Values estimated by a neural network for materials that may not exist (not first-principles results)

[ML-r²SCAN] LiHfSc3N5 (space group P2/m, #10), neutral missing N atom, N-rich growth conditions: E_f = -0.4 eV
[ML-r2SCAN+rVV10] AgPt2RhSe6 (space group P-31m, #162), neutral missing Ag atom, Ag-rich growth conditions: E_f = 0.5 eV
[ML-r2SCAN+rVV10] La2In3S7 (space group Cmc2_1, #36), neutral missing In atom, In-rich growth conditions: E_f = -0.2 eV
[ML-r²SCAN] CaGd3Y4N8 (space group P-3m1, #164), neutral missing N atom, N-rich growth conditions: E_f = 0.1 eV
[ML-r²SCAN] strontium orthovanadate (Sr3V2O8) (space group P1, #1), neutral missing O atom, O-rich growth conditions: E_f = 5.2 eV
[ML-r2SCAN+U] BaCa2Fe2O6 (space group P-3), neutral O vacancy, O-rich: E_f = 4.3 eV
[ML-r²SCAN] Ag6InGa8 (space group R-3), neutral Ag vacancy, Ag-rich: E_f = 0.3 eV
[ML-r²SCAN] DyZr3N2 (space group C2/m, #12), neutral missing N atom, N-rich growth conditions: E_f = 4.2 eV
[ML-r²SCAN] Sr7Ta8O24 (space group I4/mmm), neutral O vacancy, O-rich: E_f = 6.6 eV
[ML-r2SCAN+rVV10] NiPdTe3 (space group P6_3mc, #186), neutral missing Pd atom, Pd-rich growth conditions: E_f = 1.3 eV
[ML-r²SCAN] NiPt8 (space group I4/mmm), neutral Ni vacancy, Ni-rich: E_f = 1.0 eV
[ML-r²SCAN] Mg2In4Cu3Ag2 (space group P63/mmc), neutral In vacancy, In-rich: E_f = 0.9 eV
[ML-r²SCAN] Sr2Zn6As3 (space group P-62m, #189), neutral missing As atom, As-rich growth conditions: E_f = 2.4 eV
[ML-r²SCAN] CaPd2P4 (space group Fddd), neutral P vacancy, P-rich: E_f = 1.5 eV
[ML-r2SCAN+rVV10] LaHfSe2 (space group R3m, #160), neutral missing Hf atom, Hf-rich growth conditions: E_f = 0.2 eV
[ML-r²SCAN] In3Ni8O17 (space group C2/m, #12), neutral missing O atom, O-rich growth conditions: E_f = 1.7 eV